# Predictions of a model fitted to DFT for materials that may not exist (not calculations)

According to ML-r2SCAN, tetragonal ThNdCs2Sb2O10 (I4_1/amd) has a bulk elastic modulus of 112 GPa.

At the ML-r2SCAN+U level, YbCd3O4 (Cmmm) shows a bulk elastic modulus of 132 GPa.